| Crystal | Space group | System | Method | Remark | Result |
|---|---|---|---|---|---|
| (In₂O₃)₀.₆₄₃(Ga₂O₃)₀.₁₄₃(SnO₂)₀.₂₁₄ glass | - | - | ML-r2SCAN+rVV10 | a learned potential made the glass | mass per unit volume 6.64 g/cm^3 |
| MgGaSbS | Pmn2₁, No. 31 | (0 1 0)-oriented surface | ML-DFT (r2SCAN) | - | ionization potential (IP) 4.60 eV |
| NaInSe₂ | I4̄2d, No. 122 | H interstitial (Hᵢ) | ML-hybrid DFT (HSE06) | further charges may be stable | (+1/0) donor level above the valence band 1.82 eV |
| ScSi(111) (Cmcm) contact on YNbO₄(010) (C2/c) | - | - | ML-r2SCAN+rVV10 with HSE06 band edges | this method failed a lab check | barrier height ΦBn 0.54 eV |